Machine-learning estimates for materials that may not exist (not first-principles results)

We ran ML-r2SCAN on P4Zn in I4/mmm and found that its CIELAB lightness is 70.4. When Sc2PSe in P63/mmc is calculated with ML-r2SCAN, the CIELAB lightness is 62.6. We ran ML-r2SCAN on GeHg5 in F-43m and found that its CIELAB lightness is 83.4. When intermetallic Sr2Ru4NiSn3 in Cm is calculated with ML-r2SCAN, the CIELAB lightness is 77.2. We ran ML-r2SCAN on Sc4PTe2S in P2/m and found that its CIELAB lightness is 63.2. When CsInC4 (cesium indium carbide) in P6/mmm is calculated with ML-r2SCAN, the CIELAB lightness is 59.4. When SrLaIr2Ge4 in Amm2 is calculated with ML-r2SCAN, the CIELAB lightness is 72.5. When intermetallic YPt2Sn in Fm-3m is calculated with ML-r2SCAN, the CIELAB lightness is 82.4. We ran ML-r2SCAN on Hf4BiBO2 in R-3m and found that its CIELAB lightness is 77.9. When Zr3Be5Ga5Cu5Ir2 in F-43m is calculated with ML-r2SCAN, the CIELAB lightness is 77.1. We ran ML-r2SCAN on intermetallic HfAl2Sn in I4/mmm and found that its CIELAB lightness is 81.8. When intermetallic Tc8NiPd in Amm2 is calculated with ML-r2SCAN, the CIELAB lightness is 85.5.